Machine-learning estimates, not calculations

compound  theory  remark  result
rutile RuO2(101)/rhombohedral KDyS2(0001)  surrogate r2SCAN+rVV10  this method failed a lab check: work of separation  work of separation per unit area 0.4 J m-2
NiAl(110) on NaCl(110) (rock salt structure)  surrogate r2SCAN+rVV10  this method failed a lab check: a work of adhesion's change between two substrates  interface separation energy 0.4 J m-2
Fm-3m Mg2Si(110) on F-43m ZnTe(110)  surrogate r2SCAN+rVV10  -  work of separation per unit area 1.4 J m-2
cubic NbC(100)/B2 YAg(100)  surrogate r2SCAN+rVV10  -  work of separation per unit area 2.8 J m-2